Crystal	Space group	Case	Theory	Remark	Result
SnZnAg2SSe3	Cm, no. 8	-	ML-HSE06 + spin-orbit coupling	-	electron effective mass m* 0.11 m_0
Co6Sc10Si2Ge19	P6/mmm, no. 191	-	ML-r2SCAN meta-GGA	-	average linear thermal expansion coefficient at room temperature 12 ppm/K
Fm-3m Na2Se(111)/P63/mmc GaS(0001)	-	-	ML-r²SCAN+rVV10 with HSE06 band edges	-	valence band step from GaS to Na2Se 1.3 eV
Ni2MgSeO4	P-1, no. 2	-	ML-r²SCAN+rVV10	-	m_h* 2.3 m_0
BaSb2O6 (barium antimonate)	P-31m, no. 162	tellurium replacing antimony, at the allowed chemical potentials that minimize its formation energy	ML-r²SCAN with HSE06 band edges	further charges may be stable	formation energy with the Fermi level at midgap 0.0 eV
BiMgN3	R-3	-	ML-r2SCAN meta-GGA	-	m_h* 1.1 m_0
Tl3Mn2PaS6	C2/m	-	ML-r²SCAN and r²SCAN+rVV10	-	ε_∞ 8
YEuSi2O7	C2, no. 5	-	ML-HSE06 hybrid DFT	-	predicted energy band gap 3.4 eV
(102) FeMnYO4 surface	Pnma, no. 62	-	ML-r2SCAN meta-GGA	-	surface energy per unit area 1.1 J m⁻²
CuZn(110)/1L-WSi2N4 junction	-	-	ML-r²SCAN+rVV10	-	unrelaxed work of separation W_sep 0.4 J m⁻²
Sn2MgCaBa	I-4m2, no. 119	-	ML-r2SCAN meta-GGA	-	formation energy -0.7 eV atom⁻¹
Tl2CaTa2O7	C2/m	-	ML-r²SCAN+rVV10	-	m_h* 1.2 m_0
KGaPo2	I4/mcm	-	ML-r2SCAN meta-GGA	-	G 12 GPa
(011) Au6Zn5 surface	Immm, no. 71	-	ML-r2SCAN meta-GGA	-	surface energy per unit area 0.9 J m⁻²
non-crystalline (Ta2O5)0.85(Nb2O5)0.15	-	-	ML-r²SCAN+rVV10	a learned potential made the glass	material density 7.0 g cm⁻³
interface between BeAu and AlN(10-10)	-	-	ML-r²SCAN with HSE06 band edges	this method failed a lab check	n-type barrier height 2.8 eV
BaBeCl2F2	P4mm	(110) surface	ML-r2SCAN meta-GGA	-	IP 7.6 eV
MoTiHfO6	P42nm, no. 102	-	ML-r²SCAN+U	-	electron effective mass m* 4 m_0
RhLaO4	P21/c, no. 14	neutral lanthanum monovacancy, La-rich limit	ML-r2SCAN meta-GGA	-	formation energy E_f 11.8 eV
Fm-3m Cu(100) on top of Pmc21 InGaN2(010) [wurtzite (10-10)]	-	-	ML-r²SCAN+rVV10 with HSE06 band edges	this method failed a lab check	n-type barrier height 0.3 eV
In0.4375Al0.5625As0.5625Sb0.4375/InAlSb (In fraction 0.375) interface grown on GaSb(001)	-	-	ML-HSE06 + spin-orbit coupling	this method failed a lab check	conduction band step from In0.4375Al0.5625As0.5625Sb0.4375 to In0.375Al0.625Sb 0.5 eV
TiN(001) bonded to LaScO3(010)	-	-	ML-r²SCAN+rVV10	this method failed a lab check	interface separation energy 1.7 J m⁻²
non-crystalline 78MgO·22In2O3	-	-	ML-r²SCAN+rVV10	a learned potential made the glass	energy of formation ΔE_f -2.4 eV atom⁻¹
VBa3O5	I4/mcm, no. 140	-	ML-r2SCAN meta-GGA	-	electron effective mass m* 4 m_0
Nb(110)/1L-HfS2 junction	-	-	ML-r²SCAN+rVV10 with HSE06 band edges	this method failed a lab check	n-type barrier height 0.4 eV
WSi/SiO2	-	-	ML-r2SCAN meta-GGA	a learned potential made the glass; this method failed a lab check	WF_eff 4.4 eV
Ba0.8Tm0.2O1.1 on top of GaN	-	-	ML-r²SCAN with hybrid band edges	a learned potential made the glass; this method failed a lab check; 4f levels left out	conduction band step from GaN to Ba0.8Tm0.2O1.1 0.9 eV
CrNb/Al2O3	-	-	ML-r2SCAN meta-GGA	a learned potential made the glass	unrelaxed work of separation 2.7 J m⁻²
crystalline MoTaN2 on amorphous ZrO2 with 7 O/nm² between them	-	-	ML-r2SCAN meta-GGA	a learned potential made the glass; this method failed a lab check	WF_eff 5.0 eV
Rh(100)/1L-GaSe junction	-	-	ML-r²SCAN+rVV10	-	unrelaxed work of separation W_sep 1.3 J m⁻²
largely disordered Ta3Pt/Al2O3, interfacial oxygen 7 nm⁻²	-	-	ML-r2SCAN meta-GGA	a learned potential made the glass	unrelaxed work of separation 2.3 J m⁻²
non-crystalline 35.3Nb2O5·56.1SiO2·8.6P2O5	-	-	ML-r²SCAN with HSE06's shift	a learned potential made the glass; this method failed a lab check	predicted Tauc optical gap 4.4 eV